Estimates, from a fitted model

For each compound: ML-estimated volume per atom V₀ [Å³]; ML-estimated thermal conductivity [W/(m K)]
H6CdC5N2O6 10.26, 1.8
La5Sm2H7C4O14 12.60, 1.7
C6Cl4H2InN2Se4 19.81, 1.4
MoNa2O3SeN3 16.64, 1.8
LiSi0.9Pd0.1 15.49, 4.4
Na2Al2S5 [Pnma] 22.4, 1.6
Mn2As3H8Er6BrO6 [P2_1/c, No. 14] 13.82, 2.0
Ir3Ta2CaNa14O19 12.06, 1.9
CoCsSeBr 31.9, 0.9
Zn0.94Co0.06O 11.94, 14
Fe3Cr2Si3S12 18.54, 1.8
TmI2 [Pnnm, No. 58] 36.3, 3.0
Nb2O3F6 14.39, 2.1
Cu2Ca6Sb7 27.8, 7.0
Sr2Sb4PbO10 17.53, 1.2
BeNa4N2 [R-3m, No. 166] 15.75, 4.4